Calculated results with some random noise added

We ran approximate HSE06 on the Te_Si-Zn_Si complex in Si-I and found that its (+1/0) level measured from the valence band maximum is 0.03 eV.
We ran approximate HSE06 on La on the Hf sublattice and the Sr-on-Hf substitution on neighbouring sites in polar orthorhombic HfO2 (remark: the host may rearrange around La_Hf–Sr_Hf(0)) and found that its binding energy of the neutral pair is 0.68 eV.
When the 1NN complex of the O vacancy with Cl occupying one O site in α-Al2O3 in R-3c is calculated with approximate HSE06, the fixed-charge binding energy for Cl_O(+1) + v_O(+1) → Cl_O–v_O(+2) is -0.66 eV.
We ran approximate HSE06 on Sc on the Si site beside Mg replacing a Si atom in 4H-SiC and found that its pair binding energy at total charge 0 is -0.37 eV.